Q: What does ML-r²SCAN+rVV10 give for non-crystalline Si–B–W–O–N (21.2 at.% Si, 7.9 at.% B, 6.8 at.% W, 42.2 at.% O and 21.8 at.% N) (remark: a learned potential made the glass)?
A: The mean bond distance is 1.73 angstrom.